Surrogate-model predictions for real and hypothetical materials

## Ca2TmTaO6 in P21/c
ML-DFT-r2SCAN results
κ_L (avg., isotopically pure, 300 K, r2SCAN-BTE): 3.5 W/mK

## Ra3GeO5 in P-43m
ML-DFT-r2SCAN results
remark: without LO-TO splitting
maximum zone-center phonon frequency (no LO-TO splitting): 720 cm^-1

## Sc2Mg2Sn4Ta in I4/mmm
ML-DFT-r2SCAN results
compression modulus: 73 GPa

## Y2Ir5InB2 in P4/mbm
ML-DFT-r2SCAN results
plasma frequency ω_p: 2.43 eV